Machine-learning estimates, not calculations

monoclinic HfO2 (P21/c), O at an interstitial site paired with the Al-on-Hf substitution at nearest-neighbour distance | ML-HSE06 (remark: shallow levels aren't counted) | ε(+1/0) − E_V: 1.38 eV
bixbyite In2O3, complex of substitutional N on the O sublattice and Sc substituting for In | ML-predicted HSE06 (remark: shallow levels aren't counted) | +1/0 thermodynamic level (from VBM): 1.82 eV